Estimates, from a fitted model

For each compound: ML-estimated bulk modulus [GPa]; ML-estimated highest phonon frequency [cm⁻¹]; ML-estimated Debye temperature θ_D [K]; ML-estimated formation enthalpy [eV/atom]; ML-estimated modulus of rigidity [GPa]
gallium vanadium oxide GaVO3 is 200 700 552 -2.4 80
Fe2Ga2O5 is 170 700 472 -1.9 60
lithium platinum hydride LiPtH (space group P4/mmm) is 100 1100 306 -0.43 45
AlNi2Se is 110 330 267 -0.55 37
NH4As4S6I (space group P6/mmm) is 16 1800 191 -0.16 9
LaBiSr intermetallic (space group F-43m) is 39 130 179 -0.9 23
Zr0.25Sc0.75Fe2 intermetallic (space group Fd-3m) is 130 340 428 -0.25 64
platinum silicide Pt6Si5 is 200 440 287 -0.64 68